Estimates, from a fitted model

ML-estimated compression modulus [GPa]
BaMg2S3 | 55
EuOs2 | 169
NaAs(TeO3)2 | 41.6
YbAsS4 | 33.7
Li0.4Mo0.6O2 | 41.7
Cs2Se | 13.8
Ta0.9V0.1N | 327
ZnPtFe2 [#123] | 160
Gd3Os2Mo6Zn30P8 | 118
V2SnO6 | 204
SrPdO3 | 127
CeGeO4 | 171
K2Sr2NiSe2O2 | 39.8
Sr2Lu2O5 | 116
Li4Si24 | 87
Zn2Sb7Mo4 | 111
Cs4CoF6 | 25.1
SrEuPO5 | 111
Fe2Mo3C [#213] | 284
Cs0.98Na0.02O1.87 | 18.0
SiC0.937Ta0.08B0.015 | 196
HfB3H7N2 | 32.2
V0.376Cd0.564O | 150
Ta0.2W0.8B | 345